Estimates for ideal, clean interfaces

ML-predicted r2SCAN+rVV10 run on Fd-3m ScNi2(110)/P41212 Ti5Si4(001) finished: work of separation (WoS) = 4.17 J m⁻²
ML-predicted r2SCAN+rVV10 run on I41/amd Sn(101) on P4/mbm Hf3Si2(100) finished: work of separation (WoS) = 2.62 J m⁻²
ML-predicted r2SCAN+rVV10 run on Pm-3m SrHg(100) on Pm-3m YPd3(110) finished: work of separation (WoS) = 2.76 J m⁻²
ML-predicted r2SCAN+rVV10 run on Pd(111) on NbB(010) (CrB structure) (remark: this method has passed no lab check, and failed one on pairs that react) finished: interfacial cleavage energy = 4.94 J m⁻²
ML-predicted r2SCAN+rVV10 run on Pm-3m ErMg(111)/Fm-3m copper(100) finished: work of separation (WoS) = 2.78 J m⁻²
ML-predicted r2SCAN+rVV10 run on Pm-3m YB6(111) on P6/mmm YCu5(0001) finished: work of separation (WoS) = 2.73 J m⁻²
ML-predicted r2SCAN+rVV10 run on P6/mmm magnesium diboride (10-11)/Pn-3m cuprous oxide (110) (remark: this method failed a lab check: work of separation) finished: work of separation (WoS) = 1.93 J m⁻²
ML-predicted r2SCAN+rVV10 run on Pm-3m CuAu3(100)/I-42m Cu2CdSnTe4(001) (remark: this method failed a lab check: work of separation) finished: work of separation (WoS) = 1.36 J m⁻²
ML-predicted r2SCAN+rVV10 run on P4/mmm CoPt(001) on Fd-3m YIr2(111) finished: work of separation (WoS) = 3.86 J m⁻²
ML-predicted r2SCAN+rVV10 run on Fm-3m neodymium monosulfide (100)/Fm-3m lead fluoride (110) (remark: this method failed a lab check: work of separation) finished: work of separation (WoS) = 1.16 J m⁻²
ML-predicted r2SCAN+rVV10 run on Pm-3m trinickel silicide (111)/I4/mmm VNi3(001) finished: work of separation (WoS) = 4.93 J m⁻²
ML-predicted r2SCAN+rVV10 run on Pm-3m ThTe(111) on Cmc21 Mg2PN3(100) (remark: this method failed a lab check: work of separation) finished: work of separation (WoS) = 1.45 J m⁻²
ML-predicted r2SCAN+rVV10 run on sodium(110) deposited on platinum silicide (011) (remark: this method has passed no lab check, and failed one on pairs that react) finished: interfacial cleavage energy = 1.6 J m⁻²
ML-predicted r2SCAN+rVV10 run on Pnma neodymium scandate (001)/R-3m calcium cyanamide (11-20) finished: work of separation (WoS) = 1.38 J m⁻²
ML-predicted r2SCAN+rVV10 run on I41md tantalum phosphide (001)/R3m nickel(II) sulfide (10-11) finished: work of separation (WoS) = 3.34 J m⁻²
ML-predicted r2SCAN+rVV10 run on I4/mmm TiGa3(001)/Pbca zinc monoantimonide (100) (remark: this method failed a lab check: work of separation) finished: work of separation (WoS) = 1.46 J m⁻²
ML-predicted r2SCAN+rVV10 run on titanium(0001) deposited on tin dioxide (100) (remark: this method failed a lab check: a work of adhesion's change between two substrates) finished: interfacial cleavage energy = 6.44 J m⁻²
ML-predicted r2SCAN+rVV10 run on P-4m2 Si3Ge(210) [diamond structure (310)]/P42/mnm magnesium hydride (101) finished: work of separation (WoS) = 1.38 J m⁻²
ML-predicted r2SCAN+rVV10 run on P21/c neodymium diselenide (100)/Fm-3m magnesium sulfide (100) finished: work of separation (WoS) = 0.37 J m⁻²
ML-predicted r2SCAN+rVV10 run on P63/mcm Hf5Si3(10-10)/Pnma lanthanum scandate (100) (remark: this method failed a lab check: work of separation) finished: work of separation (WoS) = 2.41 J m⁻²
ML-predicted r2SCAN+rVV10 run on P-6m2 niobium nitride (10-10)/P42/mnm tin dioxide (110) (remark: this method failed a lab check: work of separation) finished: work of separation (WoS) = 1.28 J m⁻²
ML-predicted r2SCAN+rVV10 run on P-4m2 InGaP2(112) [zincblende (110)]/P4/nmm lanthanum oxyfluoride (100) finished: work of separation (WoS) = 1.33 J m⁻²
ML-predicted r2SCAN+rVV10 run on C2/m Sr2Ru3O10(10-1)/Pa-3 ruthenium disulfide (100) (remark: this method failed a lab check: work of separation) finished: work of separation (WoS) = 1.59 J m⁻²
ML-predicted r2SCAN+rVV10 run on rhodium(111) deposited on lanthanum indate (010) (remark: this method failed a lab check: a work of adhesion's change between two substrates) finished: interfacial cleavage energy = 2.17 J m⁻²
ML-predicted r2SCAN+rVV10 run on Pbcm CaNb2O4(100) on I-42d CdSnP2(100) finished: work of separation (WoS) = 1.23 J m⁻²
ML-predicted r2SCAN+rVV10 run on Fm-3m neodymium monoselenide (100)/I4/mmm lead tetrafluoride (001) (remark: this method failed a lab check: work of separation) finished: work of separation (WoS) = 5.17 J m⁻²
ML-predicted r2SCAN+rVV10 run on Fd-3m PrPt2(100)/I4/mmm barium peroxide (001) (remark: this method failed a lab check: work of separation) finished: work of separation (WoS) = 2.11 J m⁻²
ML-predicted r2SCAN+rVV10 run on Pm-3m FeNi3(111)/I4/mmm NbPd3(112) finished: work of separation (WoS) = 4.2 J m⁻²
ML-predicted r2SCAN+rVV10 run on Fd-3m SrPd2(110)/Fd-3m TiW(110) [bcc (110)] finished: work of separation (WoS) = 3.41 J m⁻²
ML-predicted r2SCAN+rVV10 run on Pnma titanium monoboride (210)/P63/mmc technetium(0001) finished: work of separation (WoS) = 5.47 J m⁻²
ML-predicted r2SCAN+rVV10 run on Fd-3m MgRh2O4(110)/F-43m ScNiSb(110) finished: work of separation (WoS) = 2.78 J m⁻²
ML-predicted r2SCAN+rVV10 run on Pm-3m LaSn3(100) on Fm-3m AgCl(100) (remark: this method failed a lab check: work of separation) finished: work of separation (WoS) = 1.13 J m⁻²